At the ML-r2SCAN+rVV10 with HSE06 band edges level, selenium incorporated on the chlorine sublattice in ordered MgBr0.5Cl1.5 [R-3m, #166] (in the growth that favours it most) (remark: further charges may be stable) shows a defect formation energy with E_F halfway between the VBM and CBM of 1.16 eV.

At the ML-r2SCAN level, EuYH2C2 [P1] shows a G of 39.1 GPa.

At the ML-r2SCAN+rVV10 level, MnSb(10-10) on top of FeCo(110) (remark: this method failed a lab check) shows an interface separation energy of 2.40 J m-2.

At the ML-r2SCAN+rVV10 level, a (11-20)-oriented LiSr3As surface [P63/mmc, #194] shows an electron work function of 2.60 eV.

At the ML-HSE06 level, Se vacancy in Mg2BeSe3 [Cc] (remark: further charges may be stable) shows an ε(0/-1) − E_v of 3.52 eV.

According to ML-HSE06, a (010)-oriented Cd2CaSiS4 surface [Pmn21, #31] (from the bulk band edges) has an ionization potential of 5.66 eV.

According to ML-r2SCAN+rVV10, amorphous Si56Ta25P19 oxide (remark: a learned potential made the glass) has a Young modulus of 66 GPa.

According to ML-r2SCAN+D3, a-Te27Se73 (remark: a learned potential made the glass) has an E_form of 0.08 eV per atom.

At the ML-r2SCAN level, a (10-13)-oriented TiMn4C5 surface [P-6m2, #187] shows a surface formation energy of 2.38 J m-2.

According to ML-r2SCAN, a (001)-oriented ScVGe surface [I4/mmm, #139] has a surface formation energy of 0.94 J m-2.

According to ML-r2SCAN, the (114) surface of HfZr5Co6 [Immm] has a surface formation energy of 2.16 J m-2.

At the ML-r2SCAN+rVV10 level, Cs5CuP2 [P63/mmc, #194] shows a formation energy per atom of -0.38 eV per atom.